Machine-learning estimates, not calculations

[ML-estimated HSE06] zinc-blende InP, first-neighbour pair formed by C at an interstitial site and the O_P substitutional defect (remark: shallow levels aren't counted): position of the +2/+1 level above the VBM = 0.08 eV
[ML-estimated HSE06] wurtzite AlN, W on Al's site next to interstitial Li: association energy for W_Al(+1) + Li_i(+1) → W_Al–Li_i(+2) = -0.29 eV
[surrogate HSE06] 4H-SiC, Ge in place of one C atom next to P on the C site: complex binding energy for total charge +2 = -0.32 eV
[ML-predicted HSE06] bulk 2H-MoS2, Ta substituting for Mo as a nearest neighbour of Ga substituting for S (remark: shallow levels aren't counted): CBM-referenced depth of ε(+1/0) = 1.31 eV
[ML-predicted HSE06] germanium, As_Ge-Ge_i pair: pair binding energy at total charge +3 = -0.42 eV
[estimated r2SCAN] polar orthorhombic HfO2, mobile interstitial Mn in charge state +1: migration barrier = 2.35 eV
[estimated HSE06] CaF2 in Fm-3m, Cl_F–V_F complex [+1], fluorite-type: migration barrier = 1.88 eV
[surrogate r2SCAN] diamond, +3 state of the interstitial Br atom: migration barrier = 5.35 eV
[surrogate HSE06] zinc-blende GaAs, Mg on Ga's site next to interstitial K: Fermi-level-dependent binding energy at the valence band's top = 0.42 eV
[ML-estimated r2SCAN] α-Al2O3, +2 state of Te on interstitial sites: migration energy = 2.39 eV
[surrogate HSE06] zircon, ZrSiO4, nearest-neighbor pair of Fe replacing a Zr atom and Fe in place of one Zr atom: neutral-state association energy = 0.22 eV
[ML-estimated HSE06] cubic Y2O3 in Ia-3, nearest-neighbor pair of a N interstitial and a C atom occupying an O site (remark: shallow levels aren't counted): transition level for +7/+5 relative to the VBM = 0.25 eV
[ML-estimated r2SCAN] rhombohedral LaAlO3, interstitial Ca atoms, q = +2: migration enthalpy = 1.57 eV
[ML-predicted r2SCAN] zinc-blende AlAs, interstitial O atom in the 0 charge state: hopping barrier for long-range diffusion = 2.21 eV
[ML-estimated HSE06] A-type La2O3, C_La substitution paired with an extra, interstitial sodium atom: association energy for C_La(-4) + Na_i(+1) → C_La–Na_i(-3) = 1.52 eV
[surrogate HSE06] α-quartz SiO2, P on Si's site next to Te on O's site (remark: shallow levels aren't counted): ε(+1/-1) above the valence band maximum = 5.43 eV